Surrogate-model predictions

Crystal, Theory, Remark, Work of separation [J/m²]
anatase-type TiO2 (101) with a La (001) overlayer, estimated r2SCAN+rVV10, this method failed a lab check: a work of adhesion's change between two substrates, 2.1
hexagonal Tm (0001)/MAX-phase Ti2AlN (0001), estimated r2SCAN+rVV10, -, 3.5
tetragonal TiGa3 (112)/cubic Rb2S (110), estimated r2SCAN+rVV10, this method failed a lab check: work of separation, 0.8
I41/a CaWO4(112) on P3221 SiO2(01-11), estimated r2SCAN+rVV10, -, 1.3
hexagonal InN (0001)B/cubic RbI (100), estimated r2SCAN+rVV10, -, 0.6
cubic AgCl (100)/trigonal BaZnO2 (01-12), estimated r2SCAN+rVV10, -, 0.9
CrB-type NiB (110)/α-Pt2Si (112), estimated r2SCAN+rVV10, -, 3.1
I4/mmm In(110) on P4/mmm TaRu(110), estimated r2SCAN+rVV10, -, 2.8
orthorhombic Pd7Se4 (010)/tetragonal CuAlSe2 (101), estimated r2SCAN+rVV10, this method failed a lab check: work of separation, 1.1
Pm-3m Ni3Ge(110) on R3m NiS(11-20), estimated r2SCAN+rVV10, -, 3
tetragonal Cu2CdSiTe4 (001)/cubic BaO (100), estimated r2SCAN+rVV10, -, 0.6
tetragonal PdHg (101)/monoclinic Nb6C5 (110), estimated r2SCAN+rVV10, -, 2.5
fcc Au (110)/AlB2-type ThNi2 (0001), estimated r2SCAN+rVV10, -, 3.1
P42/mnm Ti2N(111) on P63/mmc AuSn(10-10), estimated r2SCAN+rVV10, -, 2.7
Sc(0001) on ZrSi(210) (FeB structure), estimated r2SCAN+rVV10, "this method has passed no lab check, and failed one on pairs that react", 3.2
L12 NbRh3 (100)/tetragonal CdGeAs2 (101), estimated r2SCAN+rVV10, this method failed a lab check: work of separation, 2.9